Estimated by a model fitted to DFT

estimated r2SCAN+rVV10 gives a film of SrTiO$_3$(100) on HfSe$_2$(0001) a work of separation of 0.45 J/m².

estimated r2SCAN+rVV10 gives a film of hexagonal La(0001) on Cu$_3$Al(100) a work of separation of 2.54 J/m².

estimated r2SCAN+rVV10 predicts that a film of Ir(110) on LiRhO$_2$(10$\bar{1}$4) (remark: this method failed a lab check: work of separation) has a work of separation of 2.72 J/m².

estimated r2SCAN+rVV10 predicts that K(110) in contact with Sr-terminated SrMoO$_3$(001) (remark: this method has passed no lab check, and failed one on pairs that react) has a work of separation of 0.37 J/m².

estimated r2SCAN+rVV10 gives a film of cubic Cs2PtCl6(111) on trigonal CaZn2P2(0001) a work of separation of 0.39 J/m².

estimated r2SCAN+rVV10 predicts that a film of HfGe$_2$(010) on ZrTe(10$\bar{1}$0) has a work of separation of 1.5 J/m².

estimated r2SCAN+rVV10 predicts that a film of Nb$_3$Au(110) on Ge$_2$ON$_2$(110) (remark: this method failed a lab check: work of separation) has a work of separation of 3.49 J/m².

estimated r2SCAN+rVV10 gives a film of BiO$_2$(111) on ScTaO$_4$(110) a work of separation of 1.26 J/m².

estimated r2SCAN+rVV10 gives a film of PaIr$_3$(110) on CdSiAs$_2$(110) (remark: this method failed a lab check: work of separation) a work of separation of 3.5 J/m².

estimated r2SCAN+rVV10 gives a film of Rh(100) on HfC(100) a work of separation of 3.77 J/m².

estimated r2SCAN+rVV10 gives R3m GeTe(11-20) on I-42m Cu2HgSiTe4(110) a work of separation of 0.67 J/m².

estimated r2SCAN+rVV10 predicts that a film of InTe(100) on As$_2$Te$_3$(201) (remark: this method failed a lab check: work of separation) has a work of separation of 0.3 J/m².